Compound	Functional	Remark	Effective work function [eV]
crystalline ZrW on a-HfO2	ML-r2SCAN	a learned potential made the glass; this method failed a lab check	3.61
crystalline TaW on a-ZrO2, interfacial oxygen 7 nm⁻²	ML-r2SCAN	a learned potential made the glass; this method failed a lab check	4.05
Mg3Bi on amorphous SiO2	ML-r2SCAN	a learned potential made the glass; this method failed a lab check	3.47
crystalline Hf3TiN4 on a-HfSiO4	ML-r2SCAN	a learned potential made the glass; this method failed a lab check	4.89